Within ML-r2SCAN, rhombohedral Sc4CuAg3As6 [R-3m] is found to have a bulk modulus of 89 GPa. Y2Ga2Se [R-3m] was studied in ML-r2SCAN, from the Fermi surface, where its mean plasma frequency equals 3.13 eV. Within ML-r2SCAN+rVV10, amorphous 75WO3-25SnO2 (mol%) (remark: a learned potential made the glass) is found to have a density of 5.67 g/cm³. monoclinic cesium metatitanate (Cs2TiO3) [C2/c] was studied in ML-r2SCAN+U, where its bulk modulus equals 36.9 GPa. AgNiPO4 [Cmcm] (at 300 K) was studied in ML-r2SCAN+U, where its isotopically pure lattice thermal conductivity equals 3.4 W/(m K). CaPdGa6 [P4/mmm] was studied in ML-PBEsol, where its resistivity at 300 K equals 16.2 μΩ cm. TiP12O20 [I23] was studied in ML-r2SCANh (remark: without LO-TO splitting), where its top optical phonon equals 1123 cm⁻¹. Within ML-HSE06, orthorhombic SmNaTe2 [Pnma] (remark: 4f levels left out) is found to have an estimated band gap of 1.73 eV. Within ML-r2SCAN, amorphous 45Lu2O3-47.3ZnO-7.6Al2O3 (mol%) (remark: a learned potential made the glass) is found to have a static dielectric constant of 14.4. tetragonal La2Zr2NiTeO [I4/mmm] was studied in ML-BEEF-vdW, where its estimated band gap equals 0.00 eV. Ni3Sn4 on top of InAlP2 (001) was studied in ML-r2SCAN, where its interface energy equals 0.82 J/m². triclinic ZnV2F12 [P-1] was studied in ML-HSE06, where its electronic permittivity equals 2.56. Within ML-HSE06, trigonal Fr3Ga3O8 [P-3m1] is found to have an estimated band gap of 4.05 eV. amorphous Co83B17 oxide was studied in ML-r2SCAN+rVV10 (remark: a learned potential made the glass), where its density equals 4.99 g/cm³. Within ML-HSE06, CaSO4 [Pmn21] is found to have an energy of formation of -2.26 eV per atom. triclinic SrAl2Tl3As [P1] was studied in ML-r2SCAN, where its resistivity at 300 K equals 68 μΩ cm. Within ML-r2SCAN+rVV10, monoclinic Pd2PbO6 [C2/m] (300 K) is found to have an isotopically pure lattice thermal conductivity of 38 W/(m K). Within ML-r2SCAN with HSE06 band edges, the Ca_Cd defect in tetragonal Ca2CdN2 [I4/mmm] (at the defect's most favorable μ limit) (remark: further charges may be stable) is found to have a formation energy with Fermi level in mid gap of 1.55 eV. Within ML-r2SCAN+rVV10, hexagonal Dy9S8F11 [P63/mmc] (remark: 4f levels left out) is found to have an estimated band gap of 2.35 eV. Within ML-r2SCAN+rVV10 with HSE06 band edges, P63/mmc Re (0001)/I-43d Sc4C3 (100) (remark: this method failed a lab check) is found to have an electron barrier of 0.71 eV. Within ML-r2SCAN+rVV10 with HSE06 band edges, Re(0001) on CaTiO3(001) (orthorhombic perovskite structure) is found to have an electron barrier of 0.17 eV. Within ML-r2SCAN with HSE06 band edges, the F_S defect in orthorhombic SrCuScSe2S [Cmcm] (at the defect's most favorable μ limit) (remark: further charges may be stable) is found to have a formation energy with Fermi level in mid gap of 1.59 eV. Within ML-r2SCAN+rVV10, P-4m2 CdZnTe2 (100) [zincblende (110)] covered by Cmcm BaPd (010) (remark: this method failed a lab check) is found to have a work of separation of 0.92 J/m². the AgTa0.25Sb0.75O3–NaTa0.5Sb0.5O3 heterointerface on KNbO3(001) was studied in an ML model of a dielectric-dependent hybrid + SOC (remark: this method failed a lab check), where its electron barrier from the first layer into the second equals 1.80 eV. amorphous Hf38Ti25Al19La18 oxide was studied in ML-r2SCAN (remark: a learned potential made the glass), where its static dielectric constant equals 20.0. Within an ML model of the study of a defect (r2SCAN+rVV10, against HSE06's band edges), the Ni_i defect in monoclinic Cu2SiTe3 [Cc] (remark: further charges may be stable) is found to have a defect's formation energy in mid-gap, under the growth that favours it of 1.57 eV. Within ML-r2SCAN+rVV10, RhSeF [P3m1] (at 300 K) is found to have an isotopically pure lattice thermal conductivity of 22.7 W/(m K). Within an ML model of the study of adsorption in HSE06 (starting from r2SCAN's structures), the (110) surface of Ta3Ga2C [P4132] is found to have an adsorption energy of N by HSE06 of -2.06 eV. Within ML-r2SCAN+rVV10, monoclinic Zn2Sn2AsP3 [C2] (remark: without LO-TO splitting) is found to have a top optical phonon of 346 cm⁻¹. Within ML-r2SCAN, quasi-harmonic to first order, trigonal TiTaSnN [P-3m1] is found to have a mean linear thermal expansion at 300 K by r2SCAN of 9.0 10⁻⁶/K. Within ML-DD-RSH-CAM, the Si_P defect in orthorhombic germanium diphosphide (GeP2) [Pbam] (remark: further charges may be stable) is found to have a transition level above valence band (0/-1) of 0.81 eV. Within ML-r2SCAN+rVV10, rhombohedral K3GaSi2Sb2Te4 [R-3m] (remark: without LO-TO splitting) is found to have a top optical phonon of 386 cm⁻¹.